# Estimates from a network trained on simulations for known or invented materials

## Pd4PtAu (No. 123), neutral Au vacancy, Au-rich limit
ML-DFT (r2SCAN) results
defect formation energy: 1.19 eV

## RbHoO2(10-14) (R-3m)/BaSnO3(100) (Pm-3m) junction, lattice match 3
ML-r2SCAN+rVV10 results
remark: this method failed a lab check
W_sep: 2.13 J m⁻²

## Mg3Ga2O6 (I4/mmm), N on O's site
ML-hybrid DFT (HSE06) results
remark: further charges may be stable
acceptor level (0/−) above Ev: 1.84 eV

## monolayer GeS on Zn(0001)
ML-r2SCAN+rVV10 with HSE06 band edges results
remark: this method failed a lab check
n-SBH: 0.91 eV

## ZnF2(110) (P4_2/mnm) with a Sr2Si(100) (Pnma) overlayer
ML-r2SCAN+rVV10 with HSE06 band edges results
valence band offset (film relative to the substrate): 5.39 eV

## PbTiO3–AgNbO3 heterointerface on KSbO3(001)
an ML model of a dielectric-dependent hybrid + SOC results
remark: this method failed a lab check
valence band offset (first layer relative to the second layer): 0.31 eV

## Ca2CoBrO6 (P21/c), at 300 K
ML-r2SCAN+U results
lattice contribution to thermal conductivity in the isotopically pure limit: 4.6 W/(m K)

## Pd6Hg7 (No. 139), (110) surface plane
an ML model of the study of adsorption in HSE06+D4 (starting from r2SCAN's structures) results
ΔE_N* (HSE06+D4): 2.38 eV